Sr$_2$Sm$_2$O$_5$ (I4$_1$/a, No. 88)
functional: ML-r2SCAN meta-GGA
average volume per atom: 16 Å³/atom

Mo3N4H (P3m1)
functional: ML-r2SCAN meta-GGA
average volume per atom: 9.7 Å³/atom

PdPt$_2$B (P4/mmm, No. 123)
functional: ML-r2SCAN meta-GGA
average volume per atom: 14 Å³/atom

Rb$_7$AsS$_2$ (Pnma, No. 62)
functional: ML-HSE06+D3
average volume per atom: 35 Å³/atom